Values estimated by a neural network for known or invented materials.

## trigonal Ti$_2$O(01$\bar{1}$1) on a tetragonal BaTiO$_3$(110) substrate
ML-r²SCAN+rVV10 with HSE06 band edges results
remark: this method failed a lab check
n-type barrier height: -0.01 eV

## Fm-3m NbN(100) on P43212 ZnP2(001)
ML-r²SCAN+rVV10 with HSE06 band edges results
remark: this method failed a lab check
n-type barrier height: 0.79 eV

## face-centered cubic Au(111) on a B1 CdO(100) substrate
ML-r²SCAN+rVV10 with HSE06 band edges results
remark: this method failed a lab check
n-type barrier height: -0.47 eV

## P-3m1 ZrTe2(0001) on P-4m2 AlGaAs2(001) [zincblende (100)]
ML-r²SCAN+rVV10 with HSE06 band edges results
remark: this method failed a lab check
n-type barrier height: 1.71 eV

## Fm-3m Au(100) on Pnma GdScO3(001)
ML-r²SCAN+rVV10 with HSE06 band edges results
remark: this method failed a lab check; 4f levels left out
n-type barrier height: 3.99 eV

## 3C-Ag(100) on a cubic perovskite KTaO$_3$(110) substrate
ML-r²SCAN+rVV10 with HSE06 band edges results
remark: this method failed a lab check
n-type barrier height: -0.18 eV

## P63/mmc Os(0001) on R-3m RbSmO2(10-14)
ML-r²SCAN+rVV10 with HSE06 band edges results
remark: this method failed a lab check; 4f levels left out
n-type barrier height: 2.12 eV

## cubic Ir(111) on a cubic GaSb(110) substrate
ML-r²SCAN+rVV10 with HSE06 band edges results
remark: this method failed a lab check
n-type barrier height: 0.24 eV

## Pm-3m LaMg(100) on Immm LiC(011)
ML-r²SCAN+rVV10 with HSE06 band edges results
remark: this method failed a lab check
n-type barrier height: 0.41 eV

## tetragonal Hf$_2$Si(211) on a cubic CsCl(110) substrate
ML-r²SCAN+rVV10 with HSE06 band edges results
remark: this method failed a lab check
n-type barrier height: 1.63 eV

## R32 Ni3S2(10-11) on Pbcn MgNb2O6(010), fit 2
ML-r²SCAN+rVV10 with HSE06 band edges results
remark: this method failed a lab check
n-type barrier height: 1.38 eV

## hexagonal Re(10$\bar{1}$0) on a tetragonal SnO$_2$(110) substrate
ML-r²SCAN+rVV10 with HSE06 band edges results
remark: this method failed a lab check
n-type barrier height: -0.27 eV

## tetragonal TiH$_2$(101) on a hexagonal MnTe(10$\bar{1}$0) substrate, coincidence cell 2
ML-r²SCAN+rVV10 with HSE06 band edges results
remark: this method failed a lab check
n-type barrier height: 0.47 eV

## tetragonal NbAs(103) on a rhombohedral GeSb$_2$Te$_4$(0001) substrate
ML-r²SCAN+rVV10 with HSE06 band edges results
remark: this method failed a lab check
n-type barrier height: 0.03 eV

## tetragonal ZrSiSe(001) on a cotunnite-type BaH$_2$(011) substrate
ML-r²SCAN+rVV10 with HSE06 band edges results
remark: this method failed a lab check
n-type barrier height: 2.62 eV

## orthorhombic ScSi(010) on a low-pressure Mg$_3$BN$_3$(10$\bar{1}$0) substrate
ML-r²SCAN+rVV10 with HSE06 band edges results
remark: this method failed a lab check
n-type barrier height: 0.25 eV